{"compound": "CaLa2PtO6", "space_group": "P21/c", "method": "ML-r²SCAN shifted to the HSE06 gap", "birefringence value (Δn) at λ = 589 nm": 0.04}